ML-r2SCAN meta-GGA gives Nb₆C₅H [C2/m, No. 12] a resistivity at 300 K of 34 μΩ cm.
ML-r2SCAN meta-GGA gives ZrSc₂N [Immm, No. 71] a resistivity at 300 K of 39 μΩ cm.
ML-r2SCAN meta-GGA gives Au₄Y₃Si₄ [Immm, No. 71] a resistivity at 300 K of 36 μΩ cm.
ML-r2SCAN meta-GGA gives Cu3Te12IrRh2 [P4/mmm] a resistivity at 300 K of 71 μΩ cm.